Surrogate-model predictions

1. Cu(111) in contact with O-terminated PdCoO2(0001) (delafossite structure): ML-r2SCAN+rVV10 (remark: this method has passed no lab check, and failed one on pairs that react) W_sep 3.05 J m-2
2. Rh(111) in contact with Mo2C(101) (ζ-Fe2N structure): ML-r2SCAN+rVV10 (remark: this method has passed no lab check, and failed one on pairs that react) W_sep 4.53 J m-2
3. Fm-3m BaO(100) on Ibam SiSe2(110): ML-r2SCAN+rVV10 W_sep 0.26 J m-2
4. α-V2C(111) on top of hexagonal LaZn5(11-21): ML-r2SCAN+rVV10 W_sep 3 J m-2
5. rhombohedral Ti8C5(0001) on top of tetragonal FeNi(001): ML-r2SCAN+rVV10 W_sep 4.98 J m-2
6. bcc Nb(110) on top of wurtz-stannite Cu2HgSiS4(110): ML-r2SCAN+rVV10 (remark: this method failed a lab check: work of separation) W_sep 2.32 J m-2
7. tetragonal Mn2Au(001) on top of orthorhombic CaTiO3(010): ML-r2SCAN+rVV10 (remark: this method failed a lab check: work of separation) W_sep 1.99 J m-2
8. TiSi2(001) (Fddd) on top of cubic NaF(100): ML-r2SCAN+rVV10 (remark: this method failed a lab check: work of separation) W_sep 0.53 J m-2
9. L12 ScRh3(100) on top of tetragonal YSi2(001): ML-r2SCAN+rVV10 W_sep 6.27 J m-2
10. hcp Er(0001) on top of tetragonal Pr2O2Te(101): ML-r2SCAN+rVV10 (remark: this method failed a lab check: work of separation) W_sep 1.35 J m-2
11. trirutile MgTa2O6(101) on top of tetragonal HgCdTe2(100) [zincblende (110)]: ML-r2SCAN+rVV10 W_sep 0.37 J m-2
12. hexagonal Zr5Si3(10-10) on top of α-SrTa2O6(100): ML-r2SCAN+rVV10 (remark: this method failed a lab check: work of separation) W_sep 2.09 J m-2
13. cubic ZnGa2O4(100) on top of tetragonal AgGaS2(101): ML-r2SCAN+rVV10 W_sep 1.66 J m-2
14. La(001) in contact with YB6(111) (calcium hexaboride structure): ML-r2SCAN+rVV10 (remark: this method has passed no lab check, and failed one on pairs that react) W_sep 2.14 J m-2
15. cubic Si(100) on top of cubic ScF3(100): ML-r2SCAN+rVV10 W_sep 0.96 J m-2
16. monoclinic Ni3Sn4(100) on top of rhombohedral PtTe(0001): ML-r2SCAN+rVV10 W_sep 1.5 J m-2